Hf2Co2Al [Cmmm]; ML-DFT (r2SCAN); plasma frequency 3.44 eV
PdSbAs2 [C2/m]; ML-DFT (r2SCAN); plasma frequency 5.73 eV